Estimates, from a fitted model

The ML-estimated direct gap of Ti<sub>2</sub>SiO<sub>6</sub> is of order 4.05 electron volts.